Estimates from a network trained on simulations (not first-principles results).

AsF3 in P63mc, (11-20) surface by ML-r2SCAN+rVV10 => surface energy 0.12 J m-2
W5Ge3 in I4/mcm, W and Ge on each other's sites, charge: 0 by ML-r2SCAN meta-GGA => energy required to interchange two atoms on nearby lattice sites 1.40 eV
interface between TiAl (101) and LaGaO3 (120) by ML-r2SCAN+rVV10 (remark: this method failed a lab check) => ideal work of separation (W_sep) 2.09 J m-2
NaSiBO4 in I-4, temperature: 300 by ML-r2SCAN meta-GGA => lattice contribution to the thermal conductivity at room temperature (directional average, single isotope per element, r2SCAN + BTE) 11.0 W/m-K
OsB2/Cd2SeTe (001) stack by ML-r2SCAN meta-GGA => specific interface energy γi 1.75 J m-2
amorphous SiO2-Sc2O3-La2O3 (21.9 mol% Sc2O3 and 7.1 mol% La2O3, balance SiO2) by an ML model of a learned potential => volumetric mass density 3.24 g/cm³
Nd2GeTe(101) slab in I4_1/amd by ML-r2SCAN meta-GGA => work function 3.44 eV
Pt4Pd8In3Al6Y3 in F222 by ML-r2SCAN+rVV10 => elastic shear modulus 47.6 GPa
amorphous Ta0.41Si0.27Al0.26Sc0.06OxNy (N/(N+O) = 0.28) by ML-r2SCAN meta-GGA (remark: a learned potential made the glass) => formation energy per atom -2.41 eV/atom
MnMgY2Cl6(100) slab in P-1, from the bulk band edges by ML-HSE06 hybrid DFT => VBM depth below vacuum 5.06 eV
NaLuU2O8 in I-4 by ML-DD-r2SCANH with spin-orbit coupling => predicted Eg 3.99 eV
amorphous SiO2/HfO2 stack with a layer of silver oxide by ML-r2SCAN meta-GGA (remark: a learned potential made the glass; this method failed a lab check; the HfO2 is largely crystalline) => change in threshold voltage -0.945 V
InBi2AgS5 in Cmc2_1, interstitial H, in the growth that favours it most by ML-r2SCAN with HSE06 band edges (remark: further charges may be stable) => formation energy (EF = Eg/2) 0.93 eV
amorphous Si71P20Mg9 oxide by ML-r2SCAN+rVV10 (remark: a learned potential made the glass) => elastic modulus 63 GPa
Ra2NiTeO6 in C2/m, (001) surface, from the bulk band edges by ML-r2SCAN meta-GGA => VBM depth below vacuum 4.70 eV
CdPd5Si in P4/mmm by ML-r2SCAN meta-GGA => E_form -0.48 eV/atom